Estimates, from a fitted model

For each compound: ML-estimated elastic constant C44 [GPa]; ML-estimated atomic volume [Å³/atom]; ML-estimated formation enthalpy [eV/atom]; ML-estimated thermal conductivity [W/(cm K)]
Ti0.94W0.06 is 47, 17.42, -0.01, 0.143
CaZn(CO3)2 is 39, 10.60, -2.1, 0.0311
Zr3SiO8 is 40, 10.82, -3.6, 0.050
RbEuCl3 (Pm-3m, #221) is 8.0, 33.3, -2.6, 0.0115
Ce0.8La0.2O1.915 is 59, 13.81, -3.8, 0.069
PrBr0.6H2.4 is 29, 14.35, -1.0, 0.0279
YbO12 is 6.9, 15.32, -0.56, 0.0174
Cu1.96O0.02S0.98 is 33, 15.08, -0.27, 0.0104
K2MgH6 is 16, 13.62, -0.29, 0.0448
Ti2Sc5I3O10 is 27, 16.28, -3.2, 0.0294
CeSb3 is 32, 28.0, -0.75, 0.096
NbClO2 is 22, 17.43, -2.5, 0.0377
TaTi2 is 22, 17.63, -0.02, 0.133
Cs2AgAuBr6 (Fm-3m, #225) is 7.1, 34.2, -1.0, 0.00466
Tb3Nd3Ga2Si is 34, 27.0, -0.59, 0.0221
In8As7P is 38, 27.6, -0.31, 0.102